Estimates for ideal, clean interfaces

With ML-predicted r²SCAN+rVV10, we obtain for trigonal SnSe2(0001) covered by trigonal TiS2(0001) an interface separation energy of 0.28 J/m^2.

Calculations on hexagonal GaN(10-10) covered by wurtz-stannite Cu2HgSiS4(110) with ML-predicted r²SCAN+rVV10 yield an interface separation energy of 0.75 J/m^2.

Calculations on Pd(001) deposited on fluorite-type ThO2(111) with ML-predicted r²SCAN+rVV10 (remark: this method failed a lab check: a work of adhesion's change between two substrates) yield a work of interfacial separation per unit area of 1.37 J/m^2.

With ML-predicted r²SCAN+rVV10, we obtain for trigonal Ta2C(10-10) covered by hexagonal Ru2B3(10-11) an interface separation energy of 6.09 J/m^2.

Calculations on I4/mmm SrGa4(103) on Fm-3m ScSe(100) with ML-predicted r²SCAN+rVV10 yield an interface separation energy of 0.93 J/m^2.

With ML-predicted r²SCAN+rVV10, we obtain for P42/mnm CoGa3(111) on P63/mmc WB2(0001) an interface separation energy of 4.12 J/m^2.

With ML-predicted r²SCAN+rVV10, we obtain for trigonal CaMg2Sb2(0001) covered by orthorhombic LaRh(010) (remark: this method failed a lab check: work of separation) an interface separation energy of 1.19 J/m^2.

Calculations on tetragonal TaP(001) covered by tetragonal Ta4N5(001) with ML-predicted r²SCAN+rVV10 yield an interface separation energy of 3.55 J/m^2.

Calculations on Im-3m Mo(100) on P4/mbm V3B2(100) with ML-predicted r²SCAN+rVV10 yield an interface separation energy of 6.19 J/m^2.

Calculations on orthorhombic Ca3SiO(110) covered by cubic Mo3Ge(111) with ML-predicted r²SCAN+rVV10 (remark: this method failed a lab check: work of separation) yield an interface separation energy of 1.99 J/m^2.

Calculations on antiperovskite Ti3AlN(100) covered by cubic TaC(100) with ML-predicted r²SCAN+rVV10 yield an interface separation energy of 2.59 J/m^2.

With ML-predicted r²SCAN+rVV10, we obtain for orthorhombic YGe(111) covered by tetragonal TiAl(101) an interface separation energy of 2.4 J/m^2.

Calculations on Mo(110) deposited on orthorhombic perovskite-type SrSnO3(001) with ML-predicted r²SCAN+rVV10 (remark: this method failed a lab check: a work of adhesion's change between two substrates) yield a work of interfacial separation per unit area of 3.36 J/m^2.

With ML-predicted r²SCAN+rVV10, we obtain for Cmcm VB(001) on P6/mmm BaAg5(10-10) an interface separation energy of 2.11 J/m^2.

Calculations on C2/m CuAl(001) on I-42m Cu2CdGeSe4(001) with ML-predicted r²SCAN+rVV10 (remark: this method failed a lab check: work of separation) yield an interface separation energy of 1.22 J/m^2.

Calculations on Im-3m Mo(110) on P63/mmc MoS2(0001) with ML-predicted r²SCAN+rVV10 (remark: this method failed a lab check: work of separation) yield an interface separation energy of 1.66 J/m^2.